# Predictions of a model fitted to DFT for known or invented materials (not first-principles results)

ML-r2SCAN+rVV10 run on monolayer SnO on Os(10-10) finished: energy per unit area to separate the interface into unrelaxed slabs = 2.38 J m⁻²
ML-r2SCAN+rVV10 run on 1L ZrNCl in contact with Pb (100) finished: energy per unit area to separate the interface into unrelaxed slabs = 0.28 J m⁻²